Calculated results with some random noise added

Crystal  Space group  System  Method  Remark  Result
wurtzite GaN  P63mc  Cd on Ga's site next to P on N's site  approximate HSE06  Cd_Ga–P_N can rearrange into a lower defect  E_bind for Cd_Ga^0 + P_N^0 → (Cd_Ga-P_N)^0 (positive = bound) 1.04 eV
tungstenite (tungsten disulphide)  #194  Nb–O defect pair (Nb_W–O_S)  approximate HSE06  -  E_bind for Nb_W^-1 + O_S^0 → (Nb_W-O_S)^-1 (positive = bound) 0.01 eV
monoclinic zirconium dioxide  -  Ta–vacancy defect pair (Ta_Zr–V_O)  approximate HSE06  -  (+1/0) CTL above the VBM 4.47 eV
w-aluminum nitride  -  B–Be defect pair (B_Al–Be_Al)  approximate HSE06  -  E_bind for B_Al^0 + Be_Al^0 → (B_Al-Be_Al)^0 (positive = bound) 0.99 eV
LAO (LaAlO3)  #167  Sn hopping between interstitial positions, rhombohedral, net charge +4  approximate r2SCAN  In r2SCAN a form with the displaced host atom further from the guest, or the host further rearranged, lies up to 0.5 eV below the lowest compact form  energy barrier for three-dimensional migration 2.47 eV
zircon (ZrSiO4)  -  Al–Al defect pair (Al_Si–Al_Si)  approximate HSE06  the host may rearrange around Al_Si–Al_Si(+1)  E_bind for Al_Si^0 + Al_Si^+1 → (Al_Si-Al_Si)^+1 (positive = bound) 0.72 eV
m-hafnia  -  Ba–Ca defect pair (Ba_Hf–Ca_Hf)  approximate HSE06  the host may rearrange around Ba_Hf–Ca_Hf(0); the host may rearrange around Ba_Hf–Ca_Hf(-2)  (0/-2) CTL above the VBM 2.1 eV
SiC  P63mc  P migration by the vacancy mechanism, 4H, on Si's site, paired with a vacancy of Si, charge -2, unpaired electrons: 1  approximate HSE06  -  migration barrier in the (0 0 1) plane 3.55 eV
indium(III) phosphide (InP)  #216  Al hopping between interstitial positions, zinc-blende, triply positive  approximate HSE06  -  energy barrier for three-dimensional migration 1.79 eV
beta-Ga2O3  C2/m  S on O's site next to S on O's site  approximate HSE06  -  E_bind for S_O^0 + S_O^0 → (S_O-S_O)^0 (positive = bound) -0.11 eV
magnesia (MgO)  #225  Ga–Na defect pair (Ga_Mg–Na_Mg)  approximate HSE06  -  E_bind for Fermi level at the conduction band minimum (positive = bound) 0.17 eV
zircon-type hafnium orthosilicate  -  Ti–vacancy defect pair (Ti_Hf–V_Si)  approximate HSE06  Ti_Hf–v_Si(0) can rearrange into a lower defect; the host may rearrange around Ti_Hf–v_Si(0); Ti_Hf–v_Si can rearrange into a lower defect; v_Si(0) can rearrange into a lower defect; v_Si can rearrange into a lower defect  E_bind for neutral defects (positive = bound) 0.19 eV
aluminum oxide (Al2O3)  #12  vanadium hopping between interstitial positions, θ-phase, triply positive, unpaired electrons: 2  approximate r2SCAN  -  migration barrier along [0 1 0] 0.48 eV
alpha-quartz silicon dioxide  #154  As–P defect pair (As_Si–P_Si)  approximate HSE06  the host may rearrange around As_Si–P_Si(-2)  E_bind for As_Si^-1 + P_Si^-1 → (As_Si-P_Si)^-2 (positive = bound) 0.43 eV
HZO (HfZrO4)  #7  Sc–vacancy defect pair (Sc_Hf–V_O), ordered arrangement of the alloy atoms  approximate HSE06  -  E_bind for Sc_Hf^-1 + V_O^-2 → (Sc_Hf-V_O)^-3 (positive = bound) -0.12 eV
rutile germania  -  F–vacancy defect pair (F_O–V_O)  approximate HSE06  -  (+1/0) CTL above the VBM 3.62 eV
IGZO (InGaZnO4)  #10  Zn–vacancy defect pair (Zn_Ga–V_Ga), ordered arrangement of the alloy atoms  approximate HSE06  Zn_Ga–v_Ga(-4) may not be converged  (-3/-4) CTL above the VBM 2.36 eV
diamond cubic silicon  -  Bi–P defect pair (Bi_Si–P_Si)  approximate HSE06  -  E_bind for Fermi level at the conduction band minimum (positive = bound) 0.61 eV
tetragonal SrTiO3  I4/mcm  interstitial H next to interstitial H  approximate HSE06  sensitive to the host's soft mode; the perfect host can distort, which the reference lacks; at or just beyond a band edge in HSE06  (+2/0) CTL above the VBM 3.28 eV
wurtzite zinc(II) oxide  #186  N–vacancy defect pair (N_O–V_Zn)  approximate HSE06  N_O–v_Zn can rearrange into a lower defect  E_bind for N_O^+1 + V_Zn^0 → (N_O-V_Zn)^+1 (positive = bound) 3.82 eV
h-boron nitride  #194  C–C defect pair (C_N–C_N)  approximate HSE06  -  (0/-1) CTL above the VBM 2.22 eV
cubic gallium(III) arsenide  -  B–Ga defect pair (B_Ga–Ga_As)  approximate HSE06  B_Ga–Ga_As can rearrange into a lower defect; at or just beyond a band edge in HSE06  (+2/+1) CTL above the VBM 0.04 eV
beta-Si3N4  P63/m  vacancy of N next to a vacancy of Si  approximate HSE06  v_Si can rearrange into a lower defect  E_bind for Fermi level in the middle of the gap (positive = bound) 4.83 eV
2H-molybdenum disulphide  -  N–Ta defect pair (N_S–Ta_Mo)  approximate HSE06  -  (0/-1) CTL above the VBM 0.09 eV